Note: every value here is a machine-learned estimate of the named method's result; none was calculated or measured. Some random noise has been added.

At the estimated HSE06 level, the interstitial detachment energy (cost of moving the added interstitial far from the cluster, all species neutral) for an interstitial Mo atom added to a vacancy decorated with two Ga on adjacent substitutional sites in germanium is 2.62 eV.
In this work, the interfacial dopant segregation energy for the In-on-Si substitution at the junction of TaIr3 (relaxed from COD 1538001) and Si(110) (remark: an idealized interface) at the estimated r2SCAN level is -1.50 eV.
We report the estimated HSE06 defect-defect binding energy for a defect pair in rutile SnO2 with a single W atom replacing Sn next to the F-on-O substitution (remark: all defects neutral) as 1.4 eV.
Within estimated r2SCAN, the segregation energy (negative when the best interface site is more stable than a site inside the semiconductor) for Sb occupying one Ge site at the interface between PdCu and Ge(001) (remark: an idealized interface) comes to -1.4 eV.
For reference, the estimated r2SCAN+rVV10 relaxed separation energy per unit area for the Sn(100)/Mo-ended cubic perovskite-type SrMoO3(001) boundary decorated with 12.7 F atoms per square nanometre (remark: this method has passed no lab check, and failed one on pairs that react) is 1.3 J/m².
Our estimated r2SCAN estimate of the work of separation (relaxed, with the impurity staying on whichever surface gives the lower energy) for TiN(001)/fluorite-type ThO2(111) with 3.2 atoms/nm² of C between film and substrate (remark: not checked against measurements) is 0.3 J/m².
Estimated HSE06 | a single As atom replacing Se immediately neighbouring one La atom in place of a host Mo atom in monolayer MoSe2 | pair dissociation energy (energy needed to split the neutral pair into isolated neutral defects) | 0.70 eV
As for substitutional Ge at an interface site in the Ni3Ge (Cu3Au type)/Si(111) stack (remark: an idealized interface), the interface segregation energy (lowest-energy interface site minus semiconductor bulk site) with estimated r2SCAN comes out at 0.4 eV.
At the estimated r2SCAN+rVV10 level, the separation energy per unit area (after relaxation, impurity kept on the side that minimizes the energy) for the Pb(111)/berlinite-type AlPO4(10-12) boundary decorated with 1.3e15 Cl atoms per square centimetre (remark: this method failed a lab check: a work of adhesion's change between two substrates) is 0.3 J/m2.
Here the work of separation (relaxed, with the impurity staying on whichever surface gives the lower energy) for the interface between In(101) and corundum-type Al2O3(0001) containing a sheet density of 8.9e14 N atoms per cm² (remark: not checked against measurements) is given by estimated r2SCAN as 1.1 J/m2.
Our estimated r2SCAN estimate of the segregation energy for Li at an interstitial site in the interfacial region of C49-TiSi2 (C49)/SiGe(001) (remark: an idealized interface) is -1.19 eV.
In the case of Al(001) on rock salt-type MgO(001) with S at 0.80 monolayer coverage between them (remark: not checked against measurements), the work of separation (relaxed separated slabs minus the joined interface, per unit area, with the impurity on its preferred side) from estimated r2SCAN is about 0.09 J/m².
